# Neural-network predictions for known or invented materials

Calculations on NaCa6Zn9Sn (R-3m, no. 166) with ML-DFT-r2SCAN yield an rms band velocity at the Fermi level of 5.2 ×10⁵ m/s.
Calculations on SrZn12 (I4/mmm, no. 139) with ML-DFT-r2SCAN yield an rms band velocity at the Fermi level of 9 ×10⁵ m/s.
With ML-DFT-r2SCAN, we obtain for BaLaAg4 (F-43m, no. 216) an rms band velocity at the Fermi level of 4.1 ×10⁵ m/s.
Calculations on HfCu2Sn2 (P4/nmm, no. 129) with ML-DFT-r2SCAN yield an rms band velocity at the Fermi level of 5.3 ×10⁵ m/s.
With ML-DFT-r2SCAN, we obtain for DyNbC2 (Pnma, no. 62) an rms band velocity at the Fermi level of 4.2 ×10⁵ m/s.
With ML-DFT-r2SCAN, we obtain for ScNbNiCu (P4mm, no. 99) an rms band velocity at the Fermi level of 3.7 ×10⁵ m/s.
With ML-DFT-r2SCAN, we obtain for Sr2TaFe3Si5Pt3 (R-3m, no. 166) an rms band velocity at the Fermi level of 2.8 ×10⁵ m/s.
With ML-DFT-r2SCAN, we obtain for Rh5Ti2SiP2 (P4/mbm, no. 127) an rms band velocity at the Fermi level of 2.8 ×10⁵ m/s.
With ML-DFT-r2SCAN, we obtain for Mg15In4Pt (P4/mmm, no. 123) an rms band velocity at the Fermi level of 9 ×10⁵ m/s.
Calculations on Sr2Sn3Ga5 (P-4m2) with ML-DFT-r2SCAN yield an rms band velocity at the Fermi level of 10 ×10⁵ m/s.
Calculations on Ga8Si2S (C2/m) with ML-DFT-r2SCAN yield an rms band velocity at the Fermi level of 7.5 ×10⁵ m/s.
Calculations on Y2ThNi2Sn3B3Ru4 (Pm, no. 6) with ML-DFT-r2SCAN yield an rms band velocity at the Fermi level of 3.5 ×10⁵ m/s.
Calculations on Zn4Ni (I4_1/a, no. 88) with ML-DFT-r2SCAN yield an rms band velocity at the Fermi level of 9 ×10⁵ m/s.
With ML-DFT-r2SCAN, we obtain for Zr2WN4 (P2_1/m, no. 11) an rms band velocity at the Fermi level of 3.8 ×10⁵ m/s.
Calculations on AuSnTe2 (R-3m, no. 166) with ML-r2SCAN+rVV10 yield an rms band velocity at the Fermi level of 10 ×10⁵ m/s.
With ML-DFT-r2SCAN, we obtain for Nb3Cu3GeSi2 (P-62m, no. 189) an rms band velocity at the Fermi level of 2.8 ×10⁵ m/s.
With ML-r2SCAN+U+rVV10, we obtain for Ag6NiBr12 (R-3, no. 148) an rms band velocity at the Fermi level of 1.5 ×10⁵ m/s.
Calculations on ZrHf2Zn2 (Cmcm) with ML-DFT-r2SCAN yield an rms band velocity at the Fermi level of 3.0 ×10⁵ m/s.
Calculations on Hf4ThSiAg2N2 (Pmmm, no. 47) with ML-DFT-r2SCAN yield an rms band velocity at the Fermi level of 4.0 ×10⁵ m/s.
With ML-DFT-r2SCAN, we obtain for Al2Zn3Ga8 (C2/m, no. 12) an rms band velocity at the Fermi level of 9 ×10⁵ m/s.
With ML-DFT-r2SCAN, we obtain for MnNi4Si (C2/m, no. 12) an rms band velocity at the Fermi level of 3.0 ×10⁵ m/s.
Calculations on La6PtAg5 (Immm, no. 71) with ML-DFT-r2SCAN yield an rms band velocity at the Fermi level of 4.1 ×10⁵ m/s.
With ML-DFT-r2SCAN, we obtain for Sc2Pd17 (P1, no. 1) an rms band velocity at the Fermi level of 2.5 ×10⁵ m/s.
With ML-r2SCAN+rVV10, we obtain for BaPdZrO3 (P2_1/m, no. 11) an rms band velocity at the Fermi level of 2.5 ×10⁵ m/s.